Estimates from a network trained on simulations

We ran ML-r2SCAN meta-GGA on largely disordered HfPt on a ZrO<sub>2</sub> substrate (remark: a learned potential made the glass; this method failed a lab check) and found that its eWF is 3.66 eV. When Bi<sub>3</sub>Mn on a HfO<sub>2</sub> substrate is calculated with ML-r2SCAN meta-GGA (remark: a learned potential made the glass; this method failed a lab check), the eWF is 4.37 eV.